Surrogate-model predictions

[ML-predicted hybrid DFT (HSE06)] C-type scandium sesquioxide, chlorine-vacancy pair (ClO–VO) (remark: shallow levels aren't counted): (-1/-2) double acceptor level above the valence band = 5.68 eV
[ML-predicted hybrid DFT (HSE06)] CuAu-I ordered InGaAs2 (P-4m2), F on As's site next to S on As's site, an ordered alloy: pairing energy ((F_As–S_As)^{+1} formed from F_As^{0} + S_As^{+1}, positive if bound) = 0.47 eV
[ML-estimated hybrid DFT (HSE06)] monoclinic zirconium(IV) oxide (P21/c), aluminum-iron pair (AlZr–FeZr): pairing energy ((Al_Zr–Fe_Zr)^{+2} formed from Al_Zr^{+1} + Fe_Zr^{+1}, positive if bound) = 0.36 eV
[ML-predicted DFT (r2SCAN)] gallium sesquioxide (C2/m), V_Ga-mediated Mo_Ga diffusion, β-phase, q=-2: migration barrier = 2.64 eV
[ML-predicted hybrid DFT (HSE06)] cubic yttrium sesquioxide, lithium-vacancy pair (LiY–VY) (remark: shallow levels aren't counted): (0/-1) acceptor level above the valence band = 1.46 eV
[surrogate DFT (r2SCAN)] gallium mononitride, V_Ga-mediated Re_Ga diffusion, q=-3: migration barrier = 2.48 eV
[ML-predicted hybrid DFT (HSE06)] anatase TiO2 (I41/amd), Si on Ti's site next to interstitial Li: pairing energy (Fermi level in the middle of the gap, positive if bound) = 0.23 eV
[ML-predicted DFT (r2SCAN)] germanium(IV) oxide (P42/mnm), V_O-mediated Br_O diffusion, rutile, q=+1: migration barrier = 3.59 eV
[surrogate hybrid DFT (HSE06)] 4H-SiC (P63mc), As on C's site next to Mg on Si's site: pairing energy ((As_C–Mg_Si)^{-1} formed from As_C^{+1} + Mg_Si^{-2}, positive if bound) = 1.17 eV
[ML-predicted hybrid DFT (HSE06)] HfZrO4 (Pc), O on Hf's site next to a vacancy of O, an ordered alloy (remark: shallow levels aren't counted): (0/-2) transition level above the valence band = 3.8 eV
[ML-predicted hybrid DFT (HSE06)] zircon-type hafnium(IV) silicate, lanthanum-yttrium pair (LaHf–YSi): pairing energy ((La_Hf–Y_Si)^{-2} formed from La_Hf^{-1} + Y_Si^{-1}, positive if bound) = -0.28 eV
[ML-estimated hybrid DFT (HSE06)] beta-trisilicon tetranitride, boron-lithium pair (BSi–LiSi): pairing energy ((B_Si–Li_Si)^{-4} formed from B_Si^{-1} + Li_Si^{-3}, positive if bound) = -1.6 eV